To the reader: each result here is what a machine-learned model estimates the named functional would give, not a calculation or measurement. Some random noise has been added.

We consider TiN(001) deposited over 9.5 atoms of S per square nanometre on Ti-ended aluminium diboride-type TiB2(0001) (remark: this method has passed no lab check, and failed one on pairs that react), for which the estimated r2SCAN+rVV10 relaxed adhesion energy (work per area to split the interface, minimized over which surface keeps the impurity) is 1.2 J/m2.
With estimated r2SCAN, the interfacial segregation energy for the Ga-on-Ge substitution placed at the Yb3Ge5 (AlB2 type with ordered vacancies)-on-Ge(001) interface (remark: an idealized interface) is -0.39 eV.
The binding energy for interstitial Pd directly beside a single Cu interstitial in silicon (remark: all defects neutral), according to estimated HSE06, is 0.7 eV.
Method: estimated HSE06; property: binding energy (energy released when two neutral defects form a neutral pair); structure: a complex of the W-on-Cu substitution and interstitial Mo at nearest-neighbour separation in cuprite Cu2O; value: about 3.0 eV.
For the defect binding energy (pair and separate parts all uncharged, positive means bound) for rutile GeO2 with Sr at a site normally held by Ge sitting right next to an interstitial Cr atom, the estimated HSE06 value is about 5.77 eV.
Estimated HSE06 puts the total neutral-cluster binding energy for a complex of one vacancy and one Mg and three Sb on adjoining lattice sites in Si at 6.89 eV.
Estimated r2SCAN | one Zr atom in an interstitial position sitting between the Cu film and the Si(111) surface (remark: an idealized interface) | dopant segregation energy (positive if the dopant prefers the semiconductor interior to every interface site) | -1.08 eV
The table lists the estimated HSE06 pairwise binding energy for the W_i defect adjacent to the N interstitial in crystalline InGaZnO4, with Ga and Zn ordered in rows (remark: all defects neutral) as 4.84 eV.
Estimated neutral-interstitial binding energy for the defect in Si made by adding a single Hf interstitial to a cluster of one N substituted next to a vacancy (estimated HSE06): 4.73 eV.
Within estimated HSE06, the binding energy (energy released when two neutral defects form a neutral pair) for the Sr_Ge substitutional defect and the O-on-Ge substitution side by side in SiGe comes to 3.67 eV.
Q: What is the estimated HSE06 interstitial trapping energy (energy before capture minus energy after, neutral charge states throughout) for interstitial Ag added to a vacancy whose nearest neighbours include one Mg in silicon? A: 3.6 eV.
Based on estimated r2SCAN, the segregation energy (minimum dopant energy over interface sites minus its energy within the semiconductor) for In substituting for Si placed at the CuGa2 (relaxed from COD 1524302)-on-Si(111) interface (remark: an idealized interface) is estimated at about -1.23 eV.
Result for an interface between Ta2Si and Si(001) containing an interstitial S atom (remark: an idealized interface), estimated r2SCAN level, segregation energy (minimum dopant energy over interface sites minus its energy within the semiconductor): about -2.86 eV.
Within the estimated r2SCAN approximation, the segregation energy (energy change on moving the dopant from inside the semiconductor to its most stable interface site) for a substitutional Al atom at the interface that Si(001) forms with PdSn3 (remark: an idealized interface) takes the value about -1.24 eV.
